Estimates, from a fitted model

# ML-estimated Debye temperature θ_D [K]; ML-estimated shear modulus [GPa]; ML-estimated elastic modulus [GPa]; ML-estimated bulk modulus [gigapascals]; ML-estimated highest phonon frequency [THz]
Ba0.92Ni4Sb6.74Sn5.26 [Im-3] | 270 45 116 90 6.24
Sr2CrClO6 | 290 20 50 50 30.3
AuInNa2 | 180 13 34.8 35 5.50
SiCdN3 | 480 62 164 130 38.7
F | 160 3.5 8.9 4.0 33.2
CaTe3Pt | 170 18 46.1 42 5.75
ZnSr2As2 | 270 29 71 48 6.33
La2Ni7P4 | 400 68 185 150 10.6